formula	space group	method	estimated band gap [eV]
AuRbO2	P21/c	ML-HSE06	3.24
Ga4Y2Ba6O15	P2/c	ML-HSE06	5.33
CdCu2SiSb4	Pmc21	ML-HSE06	0.05
K3YO3	P213	an ML model of an optimally tuned hybrid with spin-orbit coupling	5.37
BeHgSn2As4	I-4	ML-HSE06	0.49
Li6AlInSb4O16	P4332	ML-GW (G0W0 from r²SCAN)	5.40
MgNb2O4	P-3m1	ML-HSE06	1.58
C8H12CdI2N6O6	P-1	ML-HSE06	3.22
C12H22N4	P-1	ML-HSE06	4.35
NiMg5O6	P2/c	ML-HSE06	5.48
Am2BaO4	P-1	ML-HSE06	1.91
thorium nitride bromide	C2	ML-GW (G0W0 from r²SCAN)	4.02